Estimates, from a fitted model

Columns: ML-estimated melting point T_m [K]; ML-estimated formation enthalpy [eV/at.]; ML-estimated thermal conductivity κ [W/(m K)]; ML-estimated compression modulus [gigapascals]
ScMo2: 2212 -0.06 36 172
Si$_8$Mo$_3$: 2012 -0.38 21 193
SrPdF$_4$: 1230 -2.86 2.3 66
Gd$_2$CCl$_{10}$: 589 -1.79 1.0 21.3
Cl6Rb3Tb: 1073 -2.42 0.9 16.1
YAgS$_2$: 1456 -1.57 1.2 61
Tb$_2$Cu$_3$As$_2$O$_{11}$: 1564 -2.04 3.2 91